Crystal & Symmetry & System & Functional & Remark & Result \\
\hline
Al0.625Ga0.375As0.375P0.625/Al0.125Ga0.875As on In0.5625Ga0.4375P(001) & - & - & ML-HSE06 + SOC & this method failed a lab check & band offset VBM(Al0.625Ga0.375As0.375P0.625) − VBM(Al0.125Ga0.875As) -0.45 eV \\
Li4IrO4 & P2/c, #13 & - & ML-r2SCAN & - & predicted E_g 0.50 eV \\
lutetium diboride/Ga2AsSb (001) Schottky contact & - & - & ML-r²SCAN with HSE06 band edges & this method failed a lab check & n-type barrier height -0.01 eV \\
ordered BeSe0.25S0.75 & P-4m2, #115 & evaluated at temperature T = 300 K & ML-r2SCAN & - & k_L (no isotope scattering) 85 W/m·K \\
K3Na2PdF9 & P-1, #2 & - & ML-r2SCAN & - & effective mass (holes) 15.8 m_0 \\
(103)-oriented ZnInPSe surface & Pmmm, #47 & - & ML-r2SCAN & - & surface energy σ 0.52 J/m^2 \\
amorphous 69TiO2–9.4Al2O3–7.6Ta2O5–14SiO2 (mol%) & - & - & ML-r2SCAN & a learned potential made the glass & ΔE_form -2.90 eV per atom \\
(101)-oriented Hg2SiTe4 surface & I-42m, #121 & - & ML-RPBE & - & RPBE ΔE_ads(*H) 0.82 eV \\
V3Ga2AgWO14 & Cc, #9 & one silver and one vanadium atom with their lattice sites swapped, charge: 0 & ML-r2SCAN & - & energy required to interchange two atoms on nearby lattice sites 3.10 eV \\
RbNaWF6 & P-31c & - & ML-HSE06 & - & predicted E_g 2.23 eV \\
amorphous Mg70H30 (density 1.688 g/cm³) & - & - & ML-r²SCAN+rVV10 & a learned potential made the glass & Young's modulus 37.8 GPa \\
amorphous Nb73P27 oxynitride with 42% N & - & - & ML-r2SCAN & a learned potential made the glass & dielectric constant κ (static) 21.6 \\
Ge3B3Zn2 & Cmcm & - & ML-r2SCAN & - & plasma energy ħω_p 4.04 eV \\
junction between Al0.75Ga0.25N and In0.1875Al0.6875Ga0.125N, coherently strained to (0001)-oriented Al0.5Ga0.5N & - & - & ML-HSE06 + SOC & this method failed a lab check & band offset VBM(Al0.75Ga0.25N) − VBM(In0.1875Al0.6875Ga0.125N) -0.30 eV \\
Rb2BeF4 & Pnma & - & ML-r2SCAN & without LO-TO splitting & maximum zone-center phonon frequency (no LO-TO splitting) 863 cm-1 \\
La3CuGeS7 & P63, #173 & Sb dopant on a Ge site (SbGe), growth conditions most conducive to defect formation & ML-r²SCAN with HSE06 band edges & further charges may be stable & defect formation enthalpy with the Fermi energy at midgap 0.61 eV \\